Machine-learning estimates, not calculations

Q: What does ML-r2SCAN+rVV10 give for P6/mmm HfB2(10-11) on Fm-3m CaTe(100) (remark: this method failed a lab check: work of separation)?
A: The work of interfacial separation is 1.4 J m-2.

Q: What does ML-r2SCAN+rVV10 give for cubic RuS$_2$ (100) on cubic YN (100)?
A: The work of interfacial separation is 0.89 J m-2.

Q: What does ML-r2SCAN+rVV10 give for orthorhombic Ag$_2$GeO$_3$ (010) on monoclinic Te$_2$O$_5$ (001)?
A: The work of interfacial separation is 1.11 J m-2.

Q: What does ML-r2SCAN+rVV10 give for cubic ScB$_{12}$ (110) on hexagonal Ti (10$\bar{1}$1)?
A: The work of interfacial separation is 5.67 J m-2.

Q: What does ML-r2SCAN+rVV10 give for MAX-phase V$_2$GaC (0001) on hexagonal MoS$_2$ (0001) (remark: this method failed a lab check: work of separation)?
A: The work of interfacial separation is 2.12 J m-2.

Task: estimate the ML-r2SCAN+rVV10 result for fcc Co (100) on α-ThSiO$_4$ (110) (remark: this method failed a lab check: work of separation).
Answer: work of interfacial separation 1.19 J m-2

Task: estimate the ML-r2SCAN+rVV10 result for fcc Au (111) on orthorhombic SrSn (010).
Answer: work of interfacial separation 1.56 J m-2

Q: What does ML-r2SCAN+rVV10 give for tetragonal SrGa$_4$ (101) on cubic YH$_2$ (110)?
A: The work of interfacial separation is 1.59 J m-2.

Q: What does ML-r2SCAN+rVV10 give for hexagonal Ti (10$\bar{1}$0) on monoclinic NbSb$_2$ (20$\bar{1}$)?
A: The work of interfacial separation is 3.31 J m-2.

Task: estimate the ML-r2SCAN+rVV10 result for trigonal Ta$_2$C (0001) on hexagonal MoTe$_2$ (0001) (remark: this method failed a lab check: work of separation).
Answer: work of interfacial separation 1.74 J m-2

Task: estimate the ML-r2SCAN+rVV10 result for hcp Lu (0001) on tetragonal HfO$_2$ (001) (remark: this method failed a lab check: work of separation).
Answer: work of interfacial separation 2.29 J m-2

Task: estimate the ML-r2SCAN+rVV10 result for R-3m PtCoO2(0001) on P21/c Pd7Se2(100).
Answer: work of interfacial separation 4.01 J m-2

Task: estimate the ML-r2SCAN+rVV10 result for fcc Al (110) on orthorhombic FeSe$_2$ (101) (remark: this method failed a lab check: work of separation).
Answer: work of interfacial separation 1.32 J m-2

Q: What does ML-r2SCAN+rVV10 give for hexagonal BaAg$_5$ (10$\bar{1}$0) on hexagonal AlB$_2$ (10$\bar{1}$2)?
A: The work of interfacial separation is 1.74 J m-2.

Q: What does ML-r2SCAN+rVV10 give for Pm-3n V3Si(110) on Fm-3m Rh2P(110)?
A: The work of interfacial separation is 4.64 J m-2.

Task: estimate the ML-r2SCAN+rVV10 result for Y (0001)/LaInO$_3$ (001) (orthorhombic perovskite structure) (remark: this method failed a lab check: a work of adhesion's change between two substrates).
Answer: work of separation (WoS) 4.1 J m-2

Q: What does ML-r2SCAN+rVV10 give for tetragonal Ba$_3$TiS$_5$ (001) on cubic NbRuSb (100)?
A: The work of interfacial separation is 1.12 J m-2.

Q: What does ML-r2SCAN+rVV10 give for P42/mnm TiO2(100) on I-42d AgInSe2(101)?
A: The work of interfacial separation is 0.37 J m-2.

Q: What does ML-r2SCAN+rVV10 give for trigonal Sc$_2$C (0001) on cubic Rb$_2$Te (111) (remark: this method failed a lab check: work of separation)?
A: The work of interfacial separation is 0.58 J m-2.

Task: estimate the ML-r2SCAN+rVV10 result for Im-3m Li(100) on P4/nmm HfSiS(001).
Answer: work of interfacial separation 1.13 J m-2

Task: estimate the ML-r2SCAN+rVV10 result for B2 HoRh (111) on rock-salt InTe (111).
Answer: work of interfacial separation 2.34 J m-2

Task: estimate the ML-r2SCAN+rVV10 result for tetragonal Ta$_2$Se (001) on rhombohedral Ba$_3$W$_2$O$_9$ (11$\bar{2}$0) (remark: this method failed a lab check: work of separation).
Answer: work of interfacial separation 0.34 J m-2

Task: estimate the ML-r2SCAN+rVV10 result for tetragonal Ta$_5$Ge$_3$ (110) on tetragonal PdHg (101).
Answer: work of interfacial separation 3.02 J m-2

Q: What does ML-r2SCAN+rVV10 give for Ce(001) on TiN(001) (rock salt structure) (remark: this method has passed no lab check, and failed one on pairs that react)?
A: The work of separation (WoS) is 2.16 J m-2.